Surrogate-model predictions

orthorhombic Bi2GeO5(100) deposited on cubic copper tantalum selenide (100) by ML-predicted r2SCAN+rVV10 → work of separation 0.55 J/m^2
tetragonal tin(101) deposited on orthorhombic SrGa2Te4(010) by ML-predicted r2SCAN+rVV10 (remark: this method failed a lab check: work of separation) → work of separation 0.46 J/m^2
orthorhombic cobalt monoboride (210) deposited on cubic yttrium hexaboride (110) by ML-predicted r2SCAN+rVV10 → work of separation 3.31 J/m^2
triclinic magnesium pyrovanadate (001) deposited on β-Li3Sb(100) by ML-predicted r2SCAN+rVV10 → work of separation 1.02 J/m^2
cubic iridium(111) deposited on orthorhombic CaTi2O4(021) by ML-predicted r2SCAN+rVV10 → work of separation 3.92 J/m^2
scandium(0001)/yttrium disilicate (110) interface by ML-predicted r2SCAN+rVV10 (remark: this method failed a lab check: a work of adhesion's change between two substrates) → work of separation 1.66 J/m^2
Ccce AuSn4(001) on P4/mmm MnGa(001) by ML-predicted r2SCAN+rVV10 → work of separation 2.45 J/m^2
hexagonal lanthanum(0001) deposited on hexagonal zirconium(0001) by ML-predicted r2SCAN+rVV10 → work of separation 2.53 J/m^2
face-centered cubic platinum(110) deposited on hexagonal yttrium diboride (11-20) by ML-predicted r2SCAN+rVV10 → work of separation 5.31 J/m^2
monoclinic ditellurium pentoxide (001) deposited on rhombohedral MgPdF6(01-12) by ML-predicted r2SCAN+rVV10 → work of separation 1.05 J/m^2
tetragonal tantalum dioxide (110) deposited on monoclinic bismuth oxide (010) by ML-predicted r2SCAN+rVV10 (remark: this method failed a lab check: work of separation) → work of separation 1.49 J/m^2
tetragonal diplatinum silicide (101) deposited on tetragonal tellurium dioxide (100) by ML-predicted r2SCAN+rVV10 (remark: this method failed a lab check: work of separation) → work of separation 0.58 J/m^2
NaCl-type indium monotelluride (100) deposited on inverse perovskite Ti3InN(100) by ML-predicted r2SCAN+rVV10 → work of separation 2.17 J/m^2
orthorhombic cobalt monoboride (001) deposited on M-GdNbO4(110) by ML-predicted r2SCAN+rVV10 (remark: this method failed a lab check: work of separation) → work of separation 1.27 J/m^2
nickel(001)/tin monoxide (001) interface by ML-predicted r2SCAN+rVV10 (remark: this method failed a lab check: a work of adhesion's change between two substrates) → work of separation 2.07 J/m^2
cubic indium phosphide (110) deposited on trigonal samarium oxysulfide (01-11) by ML-predicted r2SCAN+rVV10 → work of separation 0.5 J/m^2
hexagonal Nb3S4(10-10) deposited on orthorhombic ScAlN2(110) [wurtzite (10-10)] by ML-predicted r2SCAN+rVV10 (remark: this method failed a lab check: work of separation) → work of separation 1.99 J/m^2
orthorhombic strontium bismuth tantalate (100) deposited on rhombohedral La4Ti3O12(10-14) by ML-predicted r2SCAN+rVV10 → work of separation 1.75 J/m^2
tetragonal BaNb7O9(001) deposited on cubic TbHg(100) by ML-predicted r2SCAN+rVV10 → work of separation 2.2 J/m^2
D03 LaMg3(111) deposited on Cu3Au-type NbIr3(100) by ML-predicted r2SCAN+rVV10 → work of separation 3.93 J/m^2
tetragonal dimolybdenum nitride (001) deposited on tetragonal RuIn3(001) by ML-predicted r2SCAN+rVV10 (remark: this method failed a lab check: work of separation) → work of separation 2.21 J/m^2
NaCl-type protactinium nitride (100) deposited on tetragonal germanium dioxide (100) by ML-predicted r2SCAN+rVV10 (remark: this method failed a lab check: work of separation) → work of separation 2.74 J/m^2
tetragonal titanium aluminide (101) deposited on cubic Sr3SnO(100) by ML-predicted r2SCAN+rVV10 → work of separation 1.73 J/m^2
orthorhombic V2B3(010) deposited on hexagonal tungsten carbide (11-20) by ML-predicted r2SCAN+rVV10 → work of separation 5.61 J/m^2
TiAl3-type NbGa3(101) deposited on tetragonal Nb5Ge3(110) by ML-predicted r2SCAN+rVV10 → work of separation 3.89 J/m^2
hexagonal NbAu2(10-11) deposited on rhombohedral RbTbSe2(10-14) by ML-predicted r2SCAN+rVV10 (remark: this method failed a lab check: work of separation) → work of separation 1.16 J/m^2
hexagonal zirconium(10-10) deposited on cubic LaMg2(111) by ML-predicted r2SCAN+rVV10 → work of separation 2.46 J/m^2
hexagonal magnesium(10-10) deposited on cubic SrTl(110) by ML-predicted r2SCAN+rVV10 → work of separation 1.22 J/m^2
trigonal hafnium disulfide (0001) deposited on rhombohedral KLaO2(0001) by ML-predicted r2SCAN+rVV10 → work of separation 0.38 J/m^2
L12 ScRh3(100) deposited on tetragonal strontium tungstate (001) by ML-predicted r2SCAN+rVV10 (remark: this method failed a lab check: work of separation) → work of separation 1.45 J/m^2
face-centered cubic rhodium(100) deposited on monoclinic Hf2Te(001) by ML-predicted r2SCAN+rVV10 → work of separation 3 J/m^2
orthorhombic dimolybdenum carbide (101) deposited on delafossite PtCoO2(01-12) by ML-predicted r2SCAN+rVV10 → work of separation 3.06 J/m^2